a-W$_{56}$Si$_{32}$B$_{12}$ / ML-r²SCAN (remark: a learned potential made the glass) / energy of formation ΔE$_f$ 0.12 eV/atom
a-B$_{19}$C$_{17}$N$_7$H$_{57}$ (at.%, ρ = 3.254 g/cm³) / ML-r²SCAN+rVV10 (remark: a learned potential made the glass) / energy of formation ΔE$_f$ 0.09 eV/atom
a-Ge$_{10}$As$_{23}$Se$_{38}$S$_{29}$ / ML-r²SCAN+rVV10 (remark: a learned potential made the glass) / energy of formation ΔE$_f$ -0.09 eV/atom
amorphous Ga46In39Zn15 oxide / ML-r²SCAN+rVV10 (remark: a learned potential made the glass) / energy of formation ΔE$_f$ -1.85 eV/atom
a-Nb$_{12}$Ge$_{23}$Si$_{18}$S$_{47}$ / ML-r²SCAN+rVV10 (remark: a learned potential made the glass) / energy of formation ΔE$_f$ -0.43 eV/atom
a-Ge$_{14}$Sb$_{28}$Se$_{58}$ / ML-r²SCAN+rVV10 (remark: a learned potential made the glass) / energy of formation ΔE$_f$ -0.17 eV/atom
a-(Li$_2$O)$_{0.704}$(La$_2$O$_3$)$_{0.083}$(HfO$_2$)$_{0.148}$(Nb$_2$O$_5$)$_{0.065}$ / ML-r²SCAN+rVV10 (remark: a learned potential made the glass) / energy of formation ΔE$_f$ -2.69 eV/atom
amorphous In63Ni19Ti18 oxide / ML-r²SCAN+rVV10 (remark: a learned potential made the glass) / energy of formation ΔE$_f$ -2.08 eV/atom
a-Hf$_{0.92}$Sc$_{0.08}$O$_{1.377}$N$_{0.388}$ / ML-r²SCAN+rVV10 (remark: a learned potential made the glass) / energy of formation ΔE$_f$ -3.27 eV/atom
a-(ZnO)$_{0.798}$(GeO$_2$)$_{0.166}$(In$_2$O$_3$)$_{0.036}$ / ML-r²SCAN+rVV10 (remark: a learned potential made the glass) / energy of formation ΔE$_f$ -1.62 eV/atom
a-Ge$_{22}$Sb$_{27}$Te$_{42}$Se$_9$ / ML-r²SCAN+rVV10 (remark: a learned potential made the glass) / energy of formation ΔE$_f$ 0.02 eV/atom
a-Ga$_2$As$_{26}$Te$_{72}$ / ML-r²SCAN+rVV10 (remark: a learned potential made the glass) / energy of formation ΔE$_f$ 0.11 eV/atom
amorphous Si67Nb33 oxynitride with 26% N / ML-r²SCAN+rVV10 (remark: a learned potential made the glass) / energy of formation ΔE$_f$ -2.36 eV/atom
a-(HfO$_2$)$_{0.38}$(SiO$_2$)$_{0.34}$(GeO$_2$)$_{0.28}$ / ML-r²SCAN+rVV10 (remark: a learned potential made the glass) / energy of formation ΔE$_f$ -2.86 eV/atom
a-(Ta$_2$O$_5$)$_{0.471}$(GeO$_2$)$_{0.426}$(TiO$_2$)$_{0.103}$ / ML-r²SCAN+rVV10 (remark: a learned potential made the glass) / energy of formation ΔE$_f$ -2.69 eV/atom
a-Si$_{0.8}$Y$_{0.2}$O$_{1.382}$N$_{0.345}$ / ML-r²SCAN+rVV10 (remark: a learned potential made the glass) / energy of formation ΔE$_f$ -2.71 eV/atom
a-Ag$_{32}$Te$_{48}$S$_{20}$ / ML-r²SCAN+rVV10 (remark: a learned potential made the glass) / energy of formation ΔE$_f$ 0.04 eV/atom
amorphous Nb84Zr16 oxide / ML-r²SCAN+rVV10 (remark: a learned potential made the glass) / energy of formation ΔE$_f$ -2.96 eV/atom
a-W$_{41}$Sb$_{31}$Se$_{28}$ / ML-r²SCAN+rVV10 (remark: a learned potential made the glass) / energy of formation ΔE$_f$ 0.05 eV/atom
a-(ZnO)$_{0.598}$(Ga$_2$O$_3$)$_{0.134}$(SnO$_2$)$_{0.183}$(In$_2$O$_3$)$_{0.085}$ / ML-r²SCAN+rVV10 (remark: a learned potential made the glass) / energy of formation ΔE$_f$ -1.73 eV/atom
amorphous Ge27Sn6Se67 / ML-r²SCAN+rVV10 (remark: a learned potential made the glass) / energy of formation ΔE$_f$ -0.21 eV/atom
amorphous Ga₀.₆₂Hf₀.₃₈O₁.₅₇N₀.₀₈ / ML-r²SCAN+rVV10 (remark: a learned potential made the glass) / energy of formation ΔE$_f$ -2.63 eV/atom
a-(In$_2$O$_3$)$_{0.561}$(Ga$_2$O$_3$)$_{0.193}$(SnO$_2$)$_{0.158}$(ZnO)$_{0.088}$ / ML-r²SCAN+rVV10 (remark: a learned potential made the glass) / energy of formation ΔE$_f$ -1.81 eV/atom
Ni$_{46}$Ta$_{39}$B$_{15}$ amorphous alloy / ML-r²SCAN (remark: a learned potential made the glass) / energy of formation ΔE$_f$ -0.16 eV/atom
Hf$_{45}$Ta$_{24}$Si$_{31}$ amorphous alloy / ML-r²SCAN (remark: a learned potential made the glass) / energy of formation ΔE$_f$ -0.38 eV/atom
a-Si$_{0.47}$Al$_{0.27}$B$_{0.2}$Zr$_{0.06}$O$_{1.24}$N$_{0.35}$ / ML-r²SCAN+rVV10 (remark: a learned potential made the glass) / energy of formation ΔE$_f$ -2.51 eV/atom
a-(SiO$_2$)$_{0.479}$(Al$_2$O$_3$)$_{0.198}$(TiO$_2$)$_{0.192}$(ZrO$_2$)$_{0.132}$ / ML-r²SCAN+rVV10 (remark: a learned potential made the glass) / energy of formation ΔE$_f$ -3.14 eV/atom
a-Si$_{0.65}$Y$_{0.35}$O$_{0.498}$N$_{0.885}$ / ML-r²SCAN+rVV10 (remark: a learned potential made the glass) / energy of formation ΔE$_f$ -2.05 eV/atom
amorphous Sb51Ta28Al16Zn5 oxide / ML-r²SCAN+rVV10 (remark: a learned potential made the glass) / energy of formation ΔE$_f$ -2.18 eV/atom
amorphous Ir44Ti35Si21 oxide / ML-r²SCAN+rVV10 (remark: a learned potential made the glass) / energy of formation ΔE$_f$ -2.51 eV/atom
amorphous Sb21As23In15Se41 / ML-r²SCAN+rVV10 (remark: a learned potential made the glass) / energy of formation ΔE$_f$ -0.20 eV/atom
a-Ge$_{40}$Te$_{17}$S$_{43}$ / ML-r²SCAN+rVV10 (remark: a learned potential made the glass) / energy of formation ΔE$_f$ -0.15 eV/atom